tetragonal Zr(TeO₃)₂ (P4₁2₁2, No. 92) by ML-r2SCAN → B_0 37.6 GPa
rhombohedral ZrHf₂In (R3̄, No. 148) by ML-r2SCAN → B_0 104 GPa
monoclinic CuFeAlSiO₆ (Cm, No. 8) by ML-r²SCAN+U+rVV10 → B_0 129 GPa
rhombohedral Y₂Al₃Ga₃Ir₂ (R3̄m, No. 166) by ML-r2SCAN → B_0 115 GPa
Al2BaS4 (P-3m1) by ML-r²SCAN+D4 → B_0 33.3 GPa
BaY5Cr3In3 (Immm) by ML-r2SCAN → B_0 47.5 GPa
cubic Sc₄Bi₃ (Im3̄m, No. 229) by ML-r²SCAN+D4 → B_0 65 GPa
tetragonal Y₂PSe (P4/mmm, No. 123) by ML-r2SCAN → B_0 87 GPa
orthorhombic Sr₂FeC (Immm, No. 71) by ML-r²SCAN+rVV10 → B_0 35.1 GPa
trigonal Sc₆Rh₈Pb₃ (P3̄m1, No. 164) by ML-r2SCAN → B_0 136 GPa
PuS (R-3m) by ML-r2SCAN → B_0 77 GPa
Cs2MnSe2 (Pccm) by ML-r²SCAN+rVV10 → B_0 20.5 GPa
BaCa2Mg2 (Cmc21) by ML-r2SCAN → B_0 18.2 GPa
cubic Hf₃Zr₄ScN₇ (Pm3̄m, No. 221) by ML-r2SCAN → B_0 252 GPa
Rb4TeAt2 (Cmmm) by ML-r2SCAN → B_0 8.8 GPa
orthorhombic CoRu₅Al₆ (Immm, No. 71) by ML-r2SCAN → B_0 209 GPa
triclinic BaLaPd₂P₂ (P1̄, No. 2) by ML-r2SCAN → B_0 84 GPa
orthorhombic Zr₂LaYAu₄ (Pmm2, No. 25) by ML-r2SCAN → B_0 103 GPa
trigonal Y₆MnGe₂S₁₄ (P3, No. 143) by ML-r2SCAN → B_0 68 GPa
tetragonal V₃MnGa₂ (P4/mmm, No. 123) by ML-r2SCAN → B_0 112 GPa
monoclinic Pa₂Fe₃Co (Cm, No. 8) by ML-r2SCAN → B_0 124 GPa
Bi14Pd8Pt3Au7 (C2/m) by ML-r2SCAN → B_0 97 GPa
monoclinic Au₄Zn₅Al (C2/m, No. 12) by ML-r2SCAN → B_0 115 GPa
Ba2Nb2O7 (Cmcm) by ML-r2SCAN → B_0 101 GPa
ScPt2Rh4 (I4/mmm) by ML-r2SCAN → B_0 230 GPa
Li3W2N5 (Cmc21) by ML-r²SCAN+rVV10 → B_0 75 GPa
hexagonal NaAlW₂Si₆N₁₂ (P6₃/mcm, No. 193) by ML-r2SCAN → B_0 119 GPa
orthorhombic GaFe₂CuTe₄Se₃ (Pccm, No. 49) by ML-r²SCAN+rVV10 → B_0 46.5 GPa
rhombohedral Ag₃Sn₄ (R3̄m, No. 166) by ML-r2SCAN → B_0 66 GPa
tetragonal NaYSr₃₀O₃₂ (P4/mmm, No. 123) by ML-r2SCAN → B_0 92 GPa
cubic PdO₃ (Im3̄, No. 204) by ML-r2SCAN → B_0 113 GPa
tetragonal Y₂IrIn (P4/mmm, No. 123) by ML-r2SCAN → B_0 84 GPa